Surrogate-model predictions for materials that may not exist (not calculations):

* tetragonal NAu3 (space group I41/acd, no. 142): ML-DFT-r2SCAN bulk modulus K 109 GPa
* Zn$_{0.6875}$Cd$_{0.3125}$Se/Ge on a (001) Zn$_{0.75}$Cd$_{0.25}$Se substrate: ML-HSE06+SOC (remark: this method failed a lab check) conduction band lineup (Ge measured from Zn$_{0.6875}$Cd$_{0.3125}$Se) 0.0 eV
* K$_{0.5}$Na$_{0.5}$TaO$_3$/Ba$_{0.5}$Pb$_{0.5}$TiO$_3$ on a (001) SrTiO$_3$ substrate: an ML model of a dielectric-dependent hybrid+SOC (remark: this method failed a lab check) conduction band lineup (Ba$_{0.5}$Pb$_{0.5}$TiO$_3$ measured from K$_{0.5}$Na$_{0.5}$TaO$_3$) -0.3 eV
* ScGeNbO$_6$ (space group P4$_2$nm, tetragonal): ML-DFT-HSE06 electronic contribution to the dielectric constant 4.6